Within ML-r2SCAN+rVV10, In$_2$BiO$_3$F$_3$ (space group P-1, No. 2) is found to have a valence-band density-of-states effective mass of 5.7 m_0.
C$_9$H$_9$N$_5$Po$_3$ (space group Cc, No. 9) was studied in ML-r2SCAN+rVV10, where its valence-band density-of-states effective mass equals 3.79 m_0.
Within ML-DFT (r2SCAN), Mo$_2$ScLiO$_8$ (space group C2/c, No. 15) is found to have a valence-band density-of-states effective mass of 5.4 m_0.
Within ML-DFT (r2SCAN), ScS$_2$ (space group P-1, No. 2) is found to have a valence-band density-of-states effective mass of 1.76 m_0.
Within ML-DFT (r2SCAN), Hf$_3$Mg$_9$As$_2$RuAuO$_{23}$ (space group C2/m, No. 12) is found to have a valence-band density-of-states effective mass of 9.2 m_0.
MnSiP$_4$S$_9$ (space group C2, No. 5) was studied in ML-DFT (r2SCAN), where its valence-band density-of-states effective mass equals 4.7 m_0.
Within ML-r2SCAN+rVV10, Ga$_4$Ge$_3$S$_{18}$ (space group P3m1, No. 156) is found to have a valence-band density-of-states effective mass of 3.73 m_0.
Within ML-r2SCAN+rVV10, GdZr$_3$H$_{15}$C$_{15}$O$_{27}$ (space group Cc, No. 9) is found to have a valence-band density-of-states effective mass of 8.1 m_0.
Within ML-DFT (r2SCAN), Pt$_2$CaS$_4$ (space group P-6m2, No. 187) is found to have a valence-band density-of-states effective mass of 2.76 m_0.
Am$_2$NaK$_3$O$_9$ (space group P-3m1, No. 164) was studied in ML-DFT (r2SCAN), where its valence-band density-of-states effective mass equals 7.7 m_0.
K$_3$AsCd$_2$O$_6$ (space group C2/m, No. 12) was studied in ML-DFT (r2SCAN), where its valence-band density-of-states effective mass equals 9.1 m_0.
Within ML-DFT (r2SCAN), Mg2HfOS3 (space group Immm) is found to have a valence-band density-of-states effective mass of 1.42 m_0.
Within ML-r2SCAN+U+rVV10, MnScInBr6 (space group P312) is found to have a valence-band density-of-states effective mass of 1.03 m_0.
Within ML-r2SCAN+rVV10, GaLa$_3$Se$_6$ (space group Cmc2$_1$, No. 36) is found to have a valence-band density-of-states effective mass of 1.83 m_0.
Within ML-r2SCAN+U, orthorhombic Al1 Ca14 Co1 O16 (space group Pmmm) is found to have a valence-band density-of-states effective mass of 11.1 m_0.
Cr$_4$O$_3$Cl$_4$ (space group P-1, No. 2) was studied in ML-r2SCAN+rVV10, where its valence-band density-of-states effective mass equals 11.0 m_0.
Within ML-r2SCAN+rVV10, C$_{32}$H$_{30}$O$_8$S$_2$ (space group P-1, No. 2) is found to have a valence-band density-of-states effective mass of 7.5 m_0.
Within ML-r2SCAN+rVV10, CsTlSe$_2$H$_2$ (space group I4/m, No. 87) is found to have a valence-band density-of-states effective mass of 1.36 m_0.
AlAgSnSe3 (space group Cmcm) was studied in ML-DFT (r2SCAN), where its valence-band density-of-states effective mass equals 1.37 m_0.
Within ML-DFT (r2SCAN), Ca2SiC2 (space group Cmc21) is found to have a valence-band density-of-states effective mass of 2.06 m_0.
Within ML-r2SCAN+U, monoclinic Br1 I6 Np1 (space group C2) is found to have a valence-band density-of-states effective mass of 3.84 m_0.
C12H15VO (space group P21) was studied in ML-r2SCAN+rVV10, where its valence-band density-of-states effective mass equals 11.7 m_0.
Within ML-r2SCAN+rVV10, rhombohedral Cl6 Fr1 Na2 Pu1 (space group R3) is found to have a valence-band density-of-states effective mass of 25.0 m_0.
Within ML-r2SCAN+rVV10, Ag$_3$RbTe$_2$ (space group P-3m1, No. 164) is found to have a valence-band density-of-states effective mass of 1.07 m_0.